Crystal, Space group, Functional, Elastic tensor component C13 [GPa]
PdNiIn intermetallic, C2/m, ML-DFT-r2SCAN, 107
ZrMo11, Cmmm, ML-DFT-r2SCAN, 165
barium lanthanum boride Ba3LaB24, P4/mmm, ML-DFT-r2SCAN, 24
Mg2Cu2Sb, P4/mbm, ML-DFT-r2SCAN, 52